| Formula | Space group | Case | Method | Formation enthalpy [eV] |
|---|---|---|---|---|
| Mg2InPN4 | Pc | neutral N vacancy, N-rich | ML-r2SCAN meta-GGA | 3.4 |
| C4H20MnN4Sb2 | C2/c | neutral manganese-site vacancy (VMn), under manganese-rich conditions | ML-r2SCAN+rVV10 | 2.4 |
| Th3VN4 (thorium vanadium nitride) | R-3m | neutral nitrogen-site vacancy (v_N), under nitrogen-rich conditions | ML-r2SCAN meta-GGA | 3.7 |
| Hf2V3Ge4 (hafnium vanadium germanide) | P21/c | neutral vanadium-site vacancy (v_V), under vanadium-rich conditions | ML-r2SCAN meta-GGA | 1.6 |